Predictions of a model fitted to DFT for known or invented materials:

1. a-Si0.78La0.12Ti0.1O1.94: ML-r2SCAN (remark: a learned potential made the glass) E_form -3.04 eV atom⁻¹
2. amorphous Sb15Ga5Te59Se21: ML-r2SCAN+D3 (remark: a learned potential made the glass) E_form -0.04 eV atom⁻¹
3. amorphous Sb23As11Ge7Se59: ML-r2SCAN+D3 (remark: a learned potential made the glass) E_form -0.14 eV atom⁻¹
4. amorphous Si64Al28La8 oxide: ML-r2SCAN (remark: a learned potential made the glass) E_form -3.03 eV atom⁻¹
5. amorphous As71Se29: ML-r2SCAN+D3 (remark: a learned potential made the glass) E_form 0.06 eV atom⁻¹
6. a-Sr0.69Si0.26Al0.05OxNy (N/(N+O) = 0.34): ML-r2SCAN (remark: a learned potential made the glass) E_form -2.32 eV atom⁻¹
7. a-Y0.43Ta0.31Mg0.26O1.68: ML-r2SCAN (remark: a learned potential made the glass) E_form -3.24 eV atom⁻¹
8. a-Al0.57Mg0.43O1.285: ML-r2SCAN (remark: a learned potential made the glass) E_form -3.00 eV atom⁻¹
9. a-S49Sb17Se34: ML-r2SCAN+D3 (remark: a learned potential made the glass) E_form 0.01 eV atom⁻¹
10. amorphous Sb85Y15 oxide: ML-r2SCAN (remark: a learned potential made the glass) E_form -2.01 eV atom⁻¹
11. amorphous 87.6SiO2·6.2Al2O3·6.2La2O3: ML-r2SCAN (remark: a learned potential made the glass) E_form -3.03 eV atom⁻¹
12. a-Ge31Se60Si9: ML-r2SCAN+D3 (remark: a learned potential made the glass) E_form -0.23 eV atom⁻¹